Approximate values from a learned model for real and hypothetical materials (not calculations).

BiPtAlO6 (space group P312), at 300 K by ML-r2SCAN -> kL (no isotope scattering) 16 W m-1 K-1
TlSi2H6 (space group P-31m), at 300 K by ML-r2SCAN -> kL (no isotope scattering) 1.7 W m-1 K-1
W3P(ON)3 (space group P6_3/m), for T = 300 K by ML-r2SCAN -> kL (no isotope scattering) 15 W m-1 K-1
Cs3Rh2H9 (space group P63/mmc) by ML-r2SCAN -> r2SCAN-BTE orientationally averaged lattice thermal conductivity at 300 K in the isotopically pure limit 1.6 W m-1 K-1
TlNaZn2Te2S6 (space group P-3m1), temperature: 300 by ML-r2SCAN -> r2SCAN-BTE orientationally averaged lattice thermal conductivity at 300 K in the isotopically pure limit 0.8 W m-1 K-1
CsAl3SnP4 (space group R3m), temperature: 300 by ML-r2SCAN+rVV10 -> r2SCAN-BTE orientationally averaged lattice thermal conductivity at 300 K in the isotopically pure limit 10 W m-1 K-1
Zn2CdTe2S (space group Cmc2_1) by ML-r2SCAN+rVV10 -> r2SCAN-BTE orientationally averaged lattice thermal conductivity at 300 K in the isotopically pure limit 6 W m-1 K-1
CdZn2Se3 (space group Cc) by ML-r2SCAN -> r2SCAN-BTE orientationally averaged lattice thermal conductivity at 300 K in the isotopically pure limit 6 W m-1 K-1